Lu3NbV3Ni6O18 (C2/m) | ML-r²SCAN+U | effective mass of holes 9.2 m0
C3H5N5 (P21/c) | ML-r²SCAN+rVV10 | effective mass of holes 7.5 m0
cesium bismuth cadmium bromide CsBiCdBr6 (P312) | ML-r²SCAN+rVV10 | effective mass of holes 11.0 m0
N24H30S2Se4 (P-1) | ML-r²SCAN+rVV10 | effective mass of holes 7.7 m0
ScPmSiO5 (P21/c) | ML-r²SCAN+rVV10 | effective mass of holes 3.24 m0
Se6H5NO4S (P21/c) | ML-r²SCAN+rVV10 | effective mass of holes 2.64 m0
Li11GeP5 (Cm) | ML-r2SCAN meta-GGA | effective mass of holes 0.69 m0
Ga3InY4Ba8S20 (P-1) | ML-HSE06 with spin-orbit coupling where it matters, averaged at 300 K, over all directions | direction-averaged hole mass from HSE06 2.35 m0
silver thioarsenate (Ag3AsS4) (Pmn21) | ML-r2SCAN meta-GGA | effective mass of holes 1.16 m0
Cs3NaRuO4 (I4/m) | ML-r2SCAN meta-GGA | effective mass of holes 30.6 m0
P4H9N7 (P-4m2) | ML-r²SCAN+rVV10 | effective mass of holes 2.84 m0
SnMg2SiP4 (I-42m) | ML-r2SCAN meta-GGA | effective mass of holes 0.68 m0
thorium molybdate (ThMo2O8) (C2/c) | ML-r²SCAN, averaged at 300 K, over all directions | mean hole effective mass mh* 4.8 m0
Ca11AlSb9 (Iba2) | ML-r²SCAN+rVV10 | effective mass of holes 0.48 m0
iron manganese protactinium oxide FeMnPaO5 (C2/c) | ML-r²SCAN+U | effective mass of holes 3.9 m0
CsBeCrSe3 (Cmcm) | ML-r²SCAN+rVV10 | effective mass of holes 0.77 m0